Machine-learning estimates:

Task: estimate the ML-r2SCANh result for V2U2CuKO12 (P21/c, no. 14).
Answer: magnetization M 0.00 μB/atom

Task: estimate the ML-r2SCAN + spin-orbit coupling result for La3ScO6 (Ia-3).
Answer: valence-band spin splitting 0.0 meV

Q: What does ML-r²SCAN give for TiNiAgS3 (P21/m, no. 11)?
A: The imaginary part of the interband dielectric function at 1.5 eV is 9.

Task: estimate the ML-r2SCAN+rVV10 result for GeSb6Te2Se5 (P-4m2, no. 115).
Answer: C33 31 GPa